Estimates for ideal, clean interfaces

Formula	Theory	Remark	W_sep [J m-2]
PtCoO₂ (011̄2)/AgInS₂ (101) stack	surrogate r2SCAN+rVV10	this method failed a lab check: work of separation	1.32
Sr(001) on MoSi2(001) (molybdenum disilicide structure)	surrogate r2SCAN+rVV10	this method has passed no lab check, and failed one on pairs that react	2.08
Pnma PdSi(101) on Pm-3m CuAu3(110)	surrogate r2SCAN+rVV10	-	2.41
Fe (110)/AlInN₂ (100) [wurtzite (11-20)] stack	surrogate r2SCAN+rVV10	this method failed a lab check: work of separation	2.32
I4/mcm W2B(101) on Fm-3m PbSe(110)	surrogate r2SCAN+rVV10	this method failed a lab check: work of separation	2.04
TiSi₂ (010) [Cmcm]/ZrB₂ (112̄0) stack	surrogate r2SCAN+rVV10	-	3.76
CoSi (110)/α-W (100) stack	surrogate r2SCAN+rVV10	-	5
β-Co (100)/RuAs₂ (101) stack	surrogate r2SCAN+rVV10	this method failed a lab check: work of separation	2.89
PtGe (001)/TiO₂ (112) [I4₁/amd] stack	surrogate r2SCAN+rVV10	this method failed a lab check: work of separation	0.57
P6/mmm La10Si8O3(10-10) on P-3m1 ZrTe2(0001)	surrogate r2SCAN+rVV10	-	1.18
Co₂FeAl (110)/NaMgF₃ (010) stack	surrogate r2SCAN+rVV10	this method failed a lab check: work of separation	0.57
NaI (100)/SiC₂N₄ (110) stack	surrogate r2SCAN+rVV10	-	0.18